A fitted model's guesses for materials that may not exist (not first-principles results):

We ran ML-r²SCAN on Sr3Hf2Zn [P4/mmm] and found that its elastic constant (C12) is 16 GPa. We ran ML-r²SCAN on Ta12Cr32MoW3 [P-3m1] and found that its elastic constant (C12) is 175 GPa. When orthorhombic InO12Pb3Ta3 [Imm2, orthorhombic] is calculated with ML-r²SCAN, the elastic constant (C12) is 86 GPa. We ran ML-r²SCAN+rVV10 on monoclinic C2H10Cl2N4OS2 [P2/c, monoclinic] and found that its elastic constant (C12) is 13 GPa. When Ru7PtRhS8 [P21/c] is calculated with ML-r²SCAN, the elastic constant (C12) is 117 GPa. When orthorhombic PdSc2Si [Amm2, orthorhombic] is calculated with ML-r²SCAN, the elastic constant (C12) is 95 GPa. When La18Co28Tl3 [I4/mmm] is calculated with ML-r²SCAN, the elastic constant (C12) is 46 GPa. When LiAlBr4 [I-4] is calculated with ML-r²SCAN+rVV10, the elastic constant (C12) is 3 GPa. When rhombohedral In2Ru4ScW [R3m, rhombohedral] is calculated with ML-r²SCAN, the elastic constant (C12) is 146 GPa. We ran ML-r²SCAN on hexagonal ordered AgAl0.5Ga1.5 [P6_3/mmc, hexagonal] and found that its elastic constant (C12) is 75 GPa. We ran ML-r²SCAN on trigonal CaF6Mg2 [P-31m, trigonal] and found that its elastic constant (C12) is 64 GPa. We ran ML-r²SCAN on tetragonal AlCd2KO4 [I-42m, tetragonal] and found that its elastic constant (C12) is 87 GPa. We ran ML-r²SCAN on Nb5Ge4 [P41212] and found that its elastic constant (C12) is 128 GPa. We ran ML-r²SCAN on TiCoNi6 [P4/mmm] and found that its elastic constant (C12) is 165 GPa. We ran ML-r²SCAN on orthorhombic NV3 [C222_1, orthorhombic] and found that its elastic constant (C12) is 167 GPa. When La6TeAs2SeS2 [P3m1] is calculated with ML-r²SCAN+rVV10, the elastic constant (C12) is 40 GPa.